ML-HSE predicts that rhombohedral calcium titanium nitride (CaTiN$_2$) (space group R-3m, #166) has an optical permittivity ε$_{opt}$ of 9.3. ML-HSE gives monoclinic rubidium cerium manganese selenide (RbCeMnSe$_3$) (space group P2$_1$/c, #14) an optical permittivity ε$_{opt}$ of 4.70. ML-r²SCAN gives YAuF₆ (space group No. 12) an optical permittivity ε$_{opt}$ of 2.52. ML-HSE predicts that Ga4GeAs2S (space group I-42m) has an optical permittivity ε$_{opt}$ of 10.6. ML-PBEsol+U gives CuRhF5 (space group C2/c) an optical permittivity ε$_{opt}$ of 3.49. ML-HSE gives orthorhombic CaBe$_2$Zn$_4$CuO$_8$ (space group Pnc2, #30) an optical permittivity ε$_{opt}$ of 3.71. ML-HSE gives SrCuSbOSe2 (space group P21/m) an optical permittivity ε$_{opt}$ of 8.4. ML-r2SCAN+U and HSE06 gives rhombohedral AlV$_2$GaCu$_4$Pd$_6$O$_{22}$ (space group R3, #146) an optical permittivity ε$_{opt}$ of 11.5. ML-r²SCAN gives monoclinic In$_2$TeSe$_2$ (space group Cc, #9) an ion-clamped dielectric constant (r²SCAN) of 7.65. ML-HSE gives triclinic Na$_2$Ir(OH)$_6$ (space group P-1, #2) an optical permittivity ε$_{opt}$ of 2.88. ML-HSE gives Tl3ScO3 (space group C2/m) an optical permittivity ε$_{opt}$ of 6.47. ML-HSE gives tetragonal calcium manganese hydride (CaMnH$_4$) (space group I4/mcm, #140) an optical permittivity ε$_{opt}$ of 5.26. ML-r2SCAN+U and HSE06 gives SrCr2PbO5 (space group P2/m) an optical permittivity ε$_{opt}$ of 5.23. ML-r²SCAN predicts that monoclinic CsH$_2$PO$_3$S (space group Cm, #8) has an optical permittivity ε$_{opt}$ of 2.65. ML-r²SCAN gives monoclinic strontium zinc sulfide (SrZnS$_2$) (space group C2/c, #15) an ion-clamped dielectric constant (r²SCAN) of 4.86. ML-r²SCAN predicts that monoclinic potassium bismuth vanadium oxide (KBi$_2$VO$_6$) (space group Cc, #9) has an ion-clamped dielectric constant (r²SCAN) of 4.45. ML-HSE06, on the structure from r2SCAN+rVV10 gives KGaS2 (space group C2/c) an ε$_∞$ (HSE06) of 3.87. ML-HSE gives Rb3P2Br9 (space group P-3m1) an optical permittivity ε$_{opt}$ of 4.51. ML-r²SCAN predicts that tetragonal magnesium zinc tin oxide (MgZnSnO$_4$) (space group P4$_1$22, #91) has an ion-clamped dielectric constant (r²SCAN) of 3.62. ML-GGA-PBEsol gives trigonal lead lanthanum hafnium oxide (PbLa$_4$Hf$_4$O$_{15}$) (space group P-3c1, #165) an optical permittivity ε$_{opt}$ of 5.26. ML-r²SCAN predicts that Ag2GeO3 (space group P212121) has an optical permittivity ε$_{opt}$ of 5.35. ML-r²SCAN gives NaCaAlF6 (space group P321) an optical permittivity ε$_{opt}$ of 1.92. ML-r2SCAN and r2SCAN+rVV10 gives orthorhombic magnesium thallium copper fluoride (Mg$_3$Tl$_2$CuF$_{10}$) (space group Pnma, #62) an optical permittivity ε$_{opt}$ of 2.70. ML-r²SCAN gives monoclinic Rb$_3$Ba$_9$H$_{20}$PdAu$_3$ (space group C2/m, #12) an optical permittivity ε$_{opt}$ of 4.86.